Estimated by a model fitted to DFT

When F-43m YNiBi(110) on P42/nmc HfO2(101) is calculated with surrogate r2SCAN+rVV10, the work of separation is 1.42 J/m².
When TbMg (100) on top of MnTiO3 (01-12) is calculated with surrogate r2SCAN+rVV10 (remark: this method failed a lab check: work of separation), the work of separation is 3.14 J/m².
We ran surrogate r2SCAN+rVV10 on Pmmn CuTe(001) on I4/mmm Sr2TiO4(001) (remark: this method failed a lab check: work of separation) and found that its work of separation is 0.32 J/m².
When K(110) on NaCl(110) (rock salt structure) is calculated with surrogate r2SCAN+rVV10 (remark: this method failed a lab check: a work of adhesion's change between two substrates), the work of separation is 0.36 J/m².
We ran surrogate r2SCAN+rVV10 on CoPt (100) on top of NbRuSb (110) (remark: this method failed a lab check: work of separation) and found that its work of separation is 3.64 J/m².
We ran surrogate r2SCAN+rVV10 on Fm-3m LaP(100) on P4/nmm LaSF(001) and found that its work of separation is 0.5 J/m².
When Fm-3m TiC(100) on P4/mmm PdHg(101) is calculated with surrogate r2SCAN+rVV10, the work of separation is 1.58 J/m².
When a Pt (001)/Ta-terminated ε-Fe2N-structured Ta2N (10−11) stack is calculated with surrogate r2SCAN+rVV10 (remark: this method has passed no lab check, and failed one on pairs that react), the work of separation is 6.14 J/m².